# ML estimates for known or invented materials

## YBi3O6 [R-3], (11-20) face
an ML model of the study of adsorption in HSE06+D4 (starting from r2SCAN's structures) results
adsorption energy of H by HSE06+D4: 0.1 eV

## Ni8In2Se [P4/mmm], (001) face
an ML model of the study of adsorption in HSE06+D4 (starting from r2SCAN's structures) results
adsorption energy of NH3 by HSE06+D4: -1.0 eV

## Al4Co30Si4SnPd [Pm], (110) face
ML-r2SCAN meta-GGA results
adsorption energy of OH by r2SCAN: -0.9 eV

## InNdO3 [R-3c], (10-14) face
ML-RPBE results
adsorption energy of H by RPBE: -0.3 eV